Predictions of a model fitted to DFT for possibly hypothetical materials:

With an ML model of a dielectric-dependent hybrid+SOC, we obtain for the NaSbO<sub>3</sub>/Ba<sub>0.5</sub>Sr<sub>0.5</sub>ZrO<sub>3</sub> heterojunction grown on Ba<sub>0.5</sub>Pb<sub>0.5</sub>ZrO<sub>3</sub>(001) (remark: this method failed a lab check) a conduction band offset of Ba<sub>0.5</sub>Sr<sub>0.5</sub>ZrO<sub>3</sub> with respect to NaSbO<sub>3</sub> of 3.12 eV.

Calculations on CuO<sub>6</sub>SnTe in P321 (at 300 K) with ML-r2SCAN yield a lattice thermal conductivity κ<sub>l</sub> in the absence of isotopic disorder of 6.2 W/m-K.

Calculations on the (001) surface of Y2GeO5 in C2/m (from the bulk band edges) with ML-r2SCAN yield a valence band maximum below the vacuum level of 6.00 eV.

Calculations on Al<sub>12</sub>Fe<sub>3</sub>Nb in P4/mmm with ML-r2SCAN yield a compression modulus of 119 GPa.

Calculations on the (011) surface of Y6NiIr in Pmc21 with ML-RPBE yield a RPBE adsorption energy of O of -3.43 eV.

With ML-HSE06, we obtain for CdNiO<sub>12</sub>Pt<sub>2</sub>Te<sub>2</sub> in P2<sub>1</sub>/c an estimated bandgap of 2.74 eV.

Calculations on Ag(111)/SnS<sub>2</sub> monolayer with ML-r2SCAN+rVV10 with HSE06 band edges (remark: this method failed a lab check) yield a φ<sub>Bn</sub> of 0.14 eV.

With ML-r2SCAN+U, we obtain for CaO<sub>8</sub>Rb<sub>6</sub>Ti<sub>2</sub> in P-1 an electron band mass of 0.54 m_0.

With ML-r2SCAN+rVV10, we obtain for Sb(01-12)/ZrS<sub>2</sub> monolayer a work per unit area to rigidly separate the interface of 0.37 J m-2.

Calculations on GeAs2O7 in C2 with ML-r2SCAN+rVV10 yield a formation energy from the elements of -1.43 eV/atom.

With ML-DD-RSH-CAM, we obtain for the germanium vacancy (V<sub>Ge</sub>) in GeNa<sub>2</sub>S<sub>3</sub> in P2<sub>1</sub>/c (remark: further charges may be stable) a (0/-) acceptor level above the valence band of 3.06 eV.

Calculations on a film of Tl(0001) on WSi<sub>2</sub>(110) with ML-r2SCAN+rVV10 (remark: this method failed a lab check) yield a work of separation of 1.41 J m-2.

With ML-r2SCAN, we obtain for Mn in dilute solid solution in Mg in P6<sub>3</sub>/mmc a dissolution energy from the elemental solute of 0.44 eV.

Calculations on Ni2AlAu in Pmc21 with ML-r2SCAN yield a compression modulus of 177 GPa.

Calculations on Cd<sub>3</sub>Cl<sub>16</sub>Zn<sub>7</sub> in P2<sub>1</sub>/m with ML-r2SCAN+rVV10 yield an electron band mass of 0.66 m_0.

Calculations on a film of Ca(001) on Ta-terminated tungsten carbide-type TaN(0001) with ML-r2SCAN+rVV10 (remark: this method failed a lab check) yield a work of separation of 2.28 J m-2.

With ML-r2SCAN with HSE06 band edges, we obtain for an Er/GaN(000-1) Schottky junction (remark: this method failed a lab check; 4f levels left out) a φ<sub>Bn</sub> of 0.33 eV.

With ML-HSE06+SOC, we obtain for the AlN/In<sub>0.125</sub>Al<sub>0.375</sub>Ga<sub>0.5</sub>N heterojunction grown on ZnO(0001) (remark: this method failed a lab check) a valence band offset of AlN with respect to In<sub>0.125</sub>Al<sub>0.375</sub>Ga<sub>0.5</sub>N of -0.30 eV.

With ML-r2SCAN, quasi-harmonic to first order, we obtain for Pd2Sc2O7 in Fd-3m a mean linear thermal expansion coefficient at 300 K from r2SCAN of 7.4 ×10⁻⁶ K⁻¹.

With ML-r2SCAN, we obtain for Ga<sub>4</sub>Ir<sub>3</sub>Pt(201) surface in P4/mmm a surface energy of 1.18 J m-2.

With ML-PBEsol, we obtain for HfMoS<sub>2</sub>(11-26) surface in R3m an electron work function of 3.82 eV.

With ML-r2SCAN, we obtain for AlB<sub>2</sub>LaO<sub>6</sub> in P2<sub>1</sub> a low-frequency dielectric constant of 11.7.

Calculations on Pt<sub>2</sub>ScSi(041) surface in Cmcm with ML-r2SCAN yield an electron work function of 4.16 eV.

With ML-r2SCAN, quasi-harmonic to first order, we obtain for Ga<sub>9</sub>Rh<sub>3</sub>Y<sub>2</sub> in Cmcm a mean linear thermal expansion coefficient at 300 K from r2SCAN of 11.8 ×10⁻⁶ K⁻¹.

Calculations on the cubic DyH<sub>2</sub>(111)/rhombohedral BaTiO<sub>3</sub>(11-20) interface with ML-r2SCAN+rVV10 (remark: this method failed a lab check) yield a work of separation of 1.60 J m-2.

With ML-r2SCAN, we obtain for C<sub>5</sub>Hf<sub>3</sub>NbTi in Cm a plasma frequency of 4.60 eV.

With ML-HSE06, we obtain for MgO<sub>4</sub>SiZn in R3 an estimated bandgap of 5.41 eV.

Calculations on Al<sub>3</sub>N<sub>3</sub>V<sub>4</sub>Y<sub>2</sub> in C2/c with ML-r2SCAN yield a formation energy from the elements of -1.04 eV/atom.

Calculations on glassy GeSiTeSe (atomic ratio Ge:Si:Te:Se = 31:7:34:28) with ML-HSE06 (remark: a learned potential made the glass) yield an estimated E<sub>g</sub> (without band tails) of 1.58 eV.

With ML-r2SCAN, we obtain for Hf<sub>3</sub>In<sub>6</sub>O<sub>7</sub>Y<sub>2</sub> in P6<sub>3</sub>/mcm an estimated bandgap of 0.00 eV.

With ML-r2SCAN, we obtain for Au4In2Si in P21/m a compression modulus of 85 GPa.

Calculations on cubic AgBr(100)/tetragonal InGaP<sub>2</sub>(001) [zincblende (100)] with ML-r2SCAN+rVV10 with HSE06 band edges yield a valence band offset of AgBr with respect to InGaP<sub>2</sub> of -0.59 eV.